Predictions of a model fitted to DFT for known or invented materials (not simulated directly):

Calculations on interstitial H in HfO2 (P21/c) with an ML model of the study of a defect (r²SCAN, against HSE06's band edges, with one trapped carrier's self-interaction removed) (remark: further charges may be stable) yield a ΔE_f of the defect at midgap under optimal growth conditions for its formation of 1.07 eV. With ML-r²SCAN+rVV10 with HSE06 band edges, we obtain for Tb on Cd's site in Mg2CdTe3 (Cc) (in the growth that favours it most) (remark: further charges may be stable) a formation energy (E_F = E_g/2) of 1.14 eV. Calculations on a tin dopant on an aluminum site in ScAl3O6 (Pbcn) (in the growth that favours it most) with ML-r²SCAN with HSE06 band edges (remark: further charges may be stable) yield a formation energy (E_F = E_g/2) of 1.07 eV. With ML-r²SCAN+rVV10 with HSE06 band edges, we obtain for Cd vacancy in ZnCd3Se4 (P-4m2) (in the growth that favours it most) (remark: further charges may be stable) a formation energy (E_F = E_g/2) of 1.59 eV.